Estimated by a model fitted to DFT

SrTl(110) (Pm3̄m)/VN(100) (Fm3̄m) interface / ML-estimated r²SCAN+rVV10 / work of separation 1.28 J/m²
BeTe(110) (F4̄3m)/RbSmS₂(0001) (R3̄m) interface / ML-estimated r²SCAN+rVV10 / work of separation 0.15 J/m²
CoSn(0001) (P6/mmm)/TlInS₂(0001) (P6₃/mmc) interface / ML-estimated r²SCAN+rVV10 (remark: this method failed a lab check: work of separation) / work of separation 0.83 J/m²
R-3m RbLaO2(10-14) on Cmcm La3TaO7(001) / ML-estimated r²SCAN+rVV10 / work of separation 1.31 J/m²
Sm(0001) (P6₃/mmc)/ZrSi(010) (Cmcm) interface / ML-estimated r²SCAN+rVV10 / work of separation 2.64 J/m²
YB₄(001) (P4/mbm)/LaSn₃(100) (Pm3̄m) interface / ML-estimated r²SCAN+rVV10 / work of separation 3.18 J/m²
TiW(100) (Fd3̄m) [bcc (100)]/SrNiF₆(112̄0) (R3̄m) interface / ML-estimated r²SCAN+rVV10 (remark: this method failed a lab check: work of separation) / work of separation 5.24 J/m²
Pd₂B(010) (Pnnm)/ScB₂(0001) (P6/mmm) interface / ML-estimated r²SCAN+rVV10 / work of separation 3.54 J/m²
Yb(111) (Fm3̄m)/CuRhO₂(101̄4) (R3̄m) interface / ML-estimated r²SCAN+rVV10 (remark: this method failed a lab check: work of separation) / work of separation 4.31 J/m²
Ta₄N₅(100) (I4/m)/LaS(100) (Fm3̄m) interface / ML-estimated r²SCAN+rVV10 / work of separation 1.83 J/m²
Ir₂Si(001) (Pnma)/Ir₂P(100) (Fm3̄m) interface / ML-estimated r²SCAN+rVV10 / work of separation 4.55 J/m²
Fm-3m LaTe(100) on Pnma LaAsTe(101) / ML-estimated r²SCAN+rVV10 (remark: this method failed a lab check: work of separation) / work of separation 0.89 J/m²